Estimated by a model fitted to DFT

MgSiN<sub>2</sub> (010) with a LaCuO<sub>3</sub> (10-14) overlayer by estimated r²SCAN+rVV10 (remark: this method failed a lab check: work of separation) -> work of separation 2.17 J/m²
P6/mmm TaB2(10-12) on Pmmn CuTe(001) by estimated r²SCAN+rVV10 -> work of separation 1.5 J/m²
Cmcm TiSi2(010) on Pm-3m LuPd(110) by estimated r²SCAN+rVV10 -> work of separation 2.88 J/m²
NbRh<sub>3</sub> (100) with a TiTe<sub>2</sub> (0001) overlayer by estimated r²SCAN+rVV10 -> work of separation 1.95 J/m²
FeF<sub>2</sub> (001) with a HfRu (110) overlayer by estimated r²SCAN+rVV10 (remark: this method failed a lab check: work of separation) -> work of separation 2.65 J/m²
NaCl (100) with a Hf<sub>5</sub>Te<sub>4</sub> (110) overlayer by estimated r²SCAN+rVV10 (remark: this method failed a lab check: work of separation) -> work of separation 0.41 J/m²
P63/mmc Sr(10-10) on Fm-3m HfC(100) by estimated r²SCAN+rVV10 -> work of separation 1.35 J/m²
HfRu (100) with a ZrB<sub>12</sub> (100) overlayer by estimated r²SCAN+rVV10 -> work of separation 4.88 J/m²